Within ML-r²SCAN+rVV10, Cr₁₅Ta₁₆MoO₈₈ (R3m) is found to have a density of states effective mass for electrons of 4.3 m₀.
Sr₂YAlSe₅ (P1̄) was studied in ML-r²SCAN+SOC, where its linear spin-splitting coefficient for holes equals 0.0000 eV Å.
Within ML-r²SCAN, SmCoSi (P4/nmm) (remark: 4f moments left out) is found to have a d ln M/d ln V of 1.50.
Within ML-DD-RSH-CAM, the Bᵢ defect in Tl₃BTe₃ (P2₁/m) (remark: further charges may be stable) is found to have a (0/-) charge transition level below the CBM of 0.23 eV.
Within ML-r²SCAN, In2HfAl (Fm-3m) is found to have a Poisson's ratio of 0.295.
Within ML-r²SCAN, Mn₄Al₃InFe₈ (Amm2) is found to have an imaginary part of the interband dielectric function at 1.25 eV of 27.8.
Ag2GeSO6 (Fm-3m) was studied in ML-r²SCAN, where its r2SCAN band gap without spin-orbit coupling equals 0.93 eV.
Within ML-r²SCAN+rVV10 with HSE06 band edges, an orthorhombic PtGe₂(110) contact on cubic Cu₃NbS₄(110) (remark: this method failed a lab check) is found to have a ΦBp of 1.41 eV.
orthorhombic Zn₂SnO₄(101) [spinel (111)] grown on orthorhombic Cu₂CdSiS₄(110) was studied in ML-r²SCAN+rVV10 with HSE06 band edges, where its conduction band offset (Zn₂SnO₄ relative to Cu₂CdSiS₄) equals -0.78 eV.
Within ML-r²SCAN+U+rVV10, KNa3Ni8O10 (P-3m1) is found to have a maximum atomic magnetic moment μ_max of 1.63 μB.
SrZr(AlO₃)₂ (R3̄) was studied in ML-r²SCAN, where its vibrational free energy F_vib at T = 100 K equals 73.1 meV per atom.
Within ML-r²SCAN, Fr₃Gd₂TcF₁₃ (I4/m) (evaluated at temperature T = 300 K) is found to have a 90% quantile of the κL-weighted phonon frequency distribution of 189 cm-1.